Estimates for ideal, clean interfaces

SrPd$_{5}$ (11$\bar{2}$1)/Mo (110) interface; ML-estimated r2SCAN+rVV10; work of separation 3.91 J/m²
KCl (110)/tetragonal PbTiO$_{3}$ (210) interface; ML-estimated r2SCAN+rVV10; work of separation 0.7 J/m²